Machine-learning estimates, not calculations

- diamond cubic Si (Fd-3m), Ru on Si's site next to interstitial Be: ML-predicted HSE06 hybrid DFT (remark: shallow levels aren't counted) transition level above valence band (+2/+1) 0.34 eV
- 2H-moly disulfide (P6_3/mmc), pair made of a Lu atom occupying a Mo lattice site and a Be atom occupying a Mo lattice site (Lu_Mo–Be_Mo): ML-predicted HSE06 hybrid DFT (remark: shallow levels aren't counted) transition level above valence band (-1/-2) 0.89 eV
- cuprite (red copper oxide), pair made of a Sr atom occupying a Cu lattice site and a Hf atom occupying a Cu lattice site (Sr_Cu–Hf_Cu): ML-predicted HSE06 hybrid DFT (remark: shallow levels aren't counted) transition level above valence band (+2/+1) 1.15 eV
- wurtzite aluminium nitride (P6_3mc), pair made of an interstitial O atom and a Nb atom occupying an Al lattice site (O_i–Nb_Al): surrogate HSE06 hybrid DFT (remark: shallow levels aren't counted) transition level above valence band (-1/-2) 4.9 eV
- zinc blende gallium(III) antimonide (F-43m), pair made of an interstitial Fe atom and a Mg atom occupying a Ga lattice site (Fe_i–Mg_Ga): ML-HSE06 hybrid DFT (remark: shallow levels aren't counted) transition level above valence band (0/-1) 0.52 eV
- 2H-WSe2 (P63/mmc), C on Se's site next to Re on W's site: ML-predicted HSE06 hybrid DFT (remark: shallow levels aren't counted) transition level above valence band (+1/0) 0.03 eV
- alpha-Al2O3 (R-3c), Be on Al's site next to Sb on Al's site: ML-predicted HSE06 hybrid DFT (remark: shallow levels aren't counted) transition level above valence band (+1/-1) 5.05 eV
- monoclinic hafnium(IV) oxide, pair made of a Li atom occupying a Hf lattice site and a La atom occupying a Hf lattice site (Li_Hf–La_Hf): ML-predicted HSE06 hybrid DFT (remark: shallow levels aren't counted) transition level above valence band (0/-1) 1.09 eV